Estimates, from a fitted model

# ML-estimated bandgap [electron volts]; ML-estimated volume per atom V₀ [Å³]; ML-estimated linear thermal expansion coefficient [10⁻⁶ K⁻¹]; ML-estimated incompressibility [GPa]
Gd2GeTeO4: 2.3 15.98 10.1 102
Ba3Ho2(AsS4)4: 2.5 25.5 14.0 31.5
BaIn2GeS6: 2.9 24.9 10.9 38.2
MgInPS: 2.5 24.2 5.5 63
SrMg2As2: 1.7 25.0 13.7 48.6
Ga0.46Sb1.54Te0.3: 0.44 29.8 12.2 41.7
Ga0.69Sb1.31Se0.3: 0.63 28.8 9.8 40.4
CsSm2CuS4: 1.9 25.3 15.1 53